Estimated by a model fitted to DFT

| Formula | Space group | Case | Functional | Remark | Result |
|---|---|---|---|---|---|
| SiO2 | P3221 | +5 state of interstitial P, α-quartz | surrogate r2SCAN | - | migration energy 1.97 eV |
| θ-Al2O3 | - | N on interstitial sites, q = +1 | ML-r2SCAN | - | rate-limiting migration barrier 1.74 eV |
| GaSb | F-43m | Co migration by the interstitial mechanism, zinc-blende, charge 0 | ML-estimated r2SCAN | - | kinetic barrier to long-range diffusion 0.23 eV |
| monoclinic HfO2 | - | nearest-neighbor pair of Mn at a Hf site and Lu in place of one Hf atom | ML-predicted HSE06 | - | complex binding energy for total charge 0 0.41 eV |
| hafnon, HfSiO4 | - | C_O-V_O pair | ML-predicted HSE06 | - | complex binding energy for total charge +6 -1.25 eV |
| In0.5Ga0.5As, with In and Ga in alternate (001) planes (the real alloy is mostly random) | - | Ge on the In sublattice directly beside Ta at a site normally held by In | ML-predicted HSE06 | shallow levels aren't counted | +3/+2 thermodynamic level (from VBM) 0.12 eV |
| SiC | - | N_C–V_C pair, q = 0, 3C | surrogate r2SCAN | - | activation energy for migration 3.79 eV |
| ZB InP | - | zirconium replacing an indium atom paired with a lithium interstitial | surrogate HSE06 | - | equilibrium binding energy at the conduction band's bottom -0.32 eV |
| Si3N4 | P63/m | interstitial Cr diffusion, β-phase, charge +3 | ML-predicted r2SCAN | - | migration barrier 0.53 eV |
| wurtzite GaN | P63mc | P on the Ga sublattice as a nearest neighbour of a single Li atom replacing Ga | ML-predicted HSE06 | shallow levels aren't counted | transition level above valence band (+1/0) 0.52 eV |
| Hf0.5Zr0.5O2 in hafnia's polar orthorhombic form, with Hf and Zr in alternate (001) planes | - | nearest-neighbor pair of yttrium in place of one hafnium atom and phosphorus at a hafnium site | estimated HSE06 | - | binding energy (positive if they attract) (P_Hf(-3) + Y_Hf(-1) → P_Hf–Y_Hf(-4)) -0.16 eV |
| rutile TiO2 | P42/mnm | Hf_Ti-V_O complex | estimated HSE06 | shallow levels aren't counted | transition level above valence band (+2/+1) 3.11 eV |
| diamond-cubic Ge | - | first-neighbour pair formed by a single In atom replacing Ge and K at a site normally held by Ge | ML-HSE06 | shallow levels aren't counted | CBM-referenced depth of ε(+1/0) 0.63 eV |
| silicon | - | Cd substituting Si and migrating via a Si vacancy in charge state 0 | ML-predicted HSE06 | - | migration energy 1.66 eV |
| orthorhombic Si2N2O | - | W_int carrying total charge +1 | surrogate HSE06 | - | migration barrier 0.76 eV |
| Rh | - | Lu_Rh bound to a nearest-neighbour Rh vacancy, fcc | estimated r2SCAN | - | migration barrier 2.04 eV |
| rutile GeO2 | - | complex of a single Sr atom replacing Ge and one Sb atom in place of a host Ge atom at nearest-neighbour separation | ML-estimated HSE06 | - | binding energy of the neutral pair 3.18 eV |
| zinc-blende GaAs | - | hafnium substituting for gallium next to antimony replacing a gallium atom | estimated HSE06 | shallow levels aren't counted | ε(+2/+1) above the valence band maximum 1.19 eV |
| BeO | - | Ru in interstitial configuration with charge +2, wurtzite | ML-predicted r2SCAN | - | migration barrier 2.51 eV |
| BAs | F-43m | hafnium hopping via vacancies, zinc-blende, on B's site, paired with a vacancy of B, charge 0 | surrogate r2SCAN | - | kinetic barrier to long-range diffusion 3.96 eV |
| monoclinic ZrO2 | - | C at an O site paired with Li replacing a Zr atom | surrogate HSE06 | - | defect-pair binding energy for C_O(+4) + Li_Zr(-3) → C_O–Li_Zr(+1) 4.44 eV |
| diamond | - | Te_C-O_i pair | estimated HSE06 | shallow levels aren't counted | position of the +2/0 level above the VBM 1.6 eV |
| SiGe, ordered as zinc blende (the real alloy is random) | - | O_Si-W_Ge complex | estimated HSE06 | - | energy lowering upon pairing, O_Si(0) + W_Ge(+1) → O_Si–W_Ge(+1) 1.58 eV |
| wurtzite AlN | - | C_Al-Na_Al complex | ML-estimated HSE06 | shallow levels aren't counted | energy of the -1/-3 transition above the valence band top 5.03 eV |